Machine-learning estimates, not calculations

formula & space group & system & method & remark & result \\
\hline
SnO & P4/nmm & Pd migration by the interstitial mechanism, tetragonal, charge 0 & estimated HSE06 & - & long-range migration barrier 0.6 eV \\
rock-salt MgO & - & complex of substitutional Sb on the Mg site and an interstitial H atom at nearest-neighbour separation & ML-HSE06 & - & stabilization energy of the pair in Sb_Mg(0) + H_i(-1) → Sb_Mg–H_i(-1) 1.03 eV \\
zinc-blende GaAs & - & substitutional Si on the Ga site as a nearest neighbour of substitutional Se on the As site & surrogate HSE06 & - & binding energy (positive if they attract) (between neutral defects) -0.1 eV \\
zinc-blende InP & - & substitutional Sn on the In site in the first coordination shell of an interstitial K atom & ML-estimated HSE06 & shallow levels aren't counted & ε(+2/0) above the valence band maximum 1.34 eV \\
polar orthorhombic HfO2 & - & K_Hf-Mg_Hf complex & surrogate HSE06 & - & binding energy with the Fermi level at mid-gap -0.65 eV \\
4H-SiC & - & Mg occupying one Si site in the first coordination shell of Co occupying one C site & ML-estimated HSE06 & shallow levels aren't counted & ε(0/-1) measured down from the conduction band edge 1.52 eV \\
bulk 2H-WSe2 & - & V_Se defect next to C occupying one Se site & ML-estimated HSE06 & - & binding energy of the neutral pair 1.08 eV \\
wurtzite ZnO & - & nearest-neighbor pair of a Ni_i interstitial and a missing Zn atom & surrogate HSE06 & shallow levels aren't counted & transition level above valence band (+1/0) 0.43 eV \\
bixbyite In2O3 & - & complex of substitutional Ge on the In sublattice and Sb replacing an In atom & ML-estimated HSE06 & - & binding energy (positive if they attract) (Ge_In(+1) + Sb_In(+2) → Ge_In–Sb_In(+3)) -0.58 eV \\
HfSiO4 & I41/amd & As_i^+1, zircon-type & ML-estimated r2SCAN & - & migration barrier 0.63 eV \\
alpha-quartz SiO2 & P3221 & Al_Si-N_O complex & ML-predicted HSE06 & - & complex binding energy for total charge +3 3.19 eV \\
tetragonal SrTiO3 & I4/mcm & Cu atom occupying a Sr site next to a H_i interstitial & surrogate HSE06 & shallow levels aren't counted & E(+2/+1) − E_VBM 0.5 eV \\
β-Ga2O3 & - & La_Ga-Ga_i complex & ML-estimated HSE06 & shallow levels aren't counted & ε(+3/+1) referenced to the valence band edge 3.62 eV \\
ZnTe & F-43m & Si substituting Zn and migrating via a Zn vacancy carrying total charge 0, zinc-blende & ML-r2SCAN & - & hopping barrier for long-range diffusion 1.75 eV \\
quartz-type GeO2 & - & S substituting for O adjacent to Ca occupying one Ge site & ML-estimated HSE06 & - & binding energy for Ca_Ge(0) + S_O(+1) → Ca_Ge–S_O(+1) 3.52 eV \\
Cu2O & - & mobile interstitial Hf in charge state +2, cuprite & estimated r2SCAN & - & hopping barrier for long-range diffusion 1.15 eV \\
bulk 2H-MoS2 & - & +3 state of interstitial Al & estimated HSE06 & - & migration barrier 1.25 eV \\
diamond-cubic Ge & - & S on the Ge sublattice and one Zr atom in place of a host Ge atom on neighbouring sites & ML-estimated HSE06 & - & binding energy (positive if they attract) (between neutral defects) 0.94 eV \\
TaC & - & Au_C with a neighbouring V_C, rock-salt & ML-predicted r2SCAN & - & kinetic barrier to long-range diffusion 4.03 eV \\
monoclinic ZrO2 & P21/c & substitutional Y on the Zr site paired with one Ni atom in an interstitial position at nearest-neighbour distance & ML-predicted HSE06 & shallow levels aren't counted & distance of the -1/-2 level below the conduction band 0.06 eV \\
silicon & - & complex of a C interstitial and a Na_i interstitial & estimated HSE06 & shallow levels aren't counted & +1/0 charge-state transition energy above the VBM 0.59 eV \\
rutile SnO2 & - & Cl_O-Ga_Sn pair & surrogate HSE06 & shallow levels aren't counted & transition level above valence band (+3/+1) 0.17 eV \\
InGaZnO4 & P2/m & complex of substitutional Al on the In sublattice and Ta substituting for Ga, an ordered alloy & surrogate HSE06 & - & binding energy of the complex formed via Al_In(0) + Ta_Ga(+2) → Al_In–Ta_Ga(+2) 0.11 eV \\
zinc-blende GaSb & - & first-neighbour pair formed by Ga on the Sb sublattice and a single Mg atom replacing Ga & surrogate HSE06 & - & energy lowering upon pairing, Ga_Sb(0) + Mg_Ga(-1) + h⁺ → Ga_Sb–Mg_Ga(0) 0.42 eV \\
C & Fd-3m & N at a site normally held by C immediately neighbouring one Cu atom in an interstitial position & ML-HSE06 & - & binding energy, neutral complex from neutral partners 3.09 eV \\
cubic BN & - & empty B lattice site as a nearest neighbour of one Cu atom in an interstitial position & surrogate HSE06 & - & neutral complex dissociation energy 7.58 eV \\
HfZrO4 & Pc & Ca at a Zr site paired with substitutional In on the Zr sublattice, an ordered alloy & ML-HSE06 & - & binding energy with pair and constituents neutral 0.66 eV \\
theta-Al2O3 & - & Ga on Al's site next to Na on Al's site & ML-estimated HSE06 & - & energy gain upon Ga_Al(0) + Na_Al(+1) → Ga_Al–Na_Al(+1) 0 eV \\
ceria (CeO2) & Fm-3m & C_i interstitial next to a F_i interstitial & surrogate HSE06 & - & reaction energy gain for C_i(-2) + F_i(-1) → C_i–F_i(-3) 0.25 eV \\
orthorhombic Si2N2O & - & F on N's site next to Ga on N's site & estimated HSE06 & - & binding energy (positive if they attract) (F_N(+2) + Ga_N(0) → F_N–Ga_N(+2)) 0.8 eV \\
WS2 & - & Li interstitial with charge +1, bulk 2H & ML-r2SCAN & - & rate-limiting migration barrier 0.58 eV \\
Au & Fm-3m & vacancy-mediated Te diffusion, fcc, on Au's site, paired with a vacancy of Au & ML-r2SCAN & - & rate-limiting migration barrier 0.83 eV \\